Estimated by a model fitted to DFT

compound & functional & remark & work of separation [J/m²] \\
\hline
Fm-3m CoSi2(111) on P4/nmm SnO(001) & ML-r²SCAN+rVV10 & this method failed a lab check: work of separation & 0.64 \\
P6222 TaGe2(0001) on Cmc21 Ge2ON2(100) & ML-r²SCAN+rVV10 & this method failed a lab check: work of separation & 2.8 \\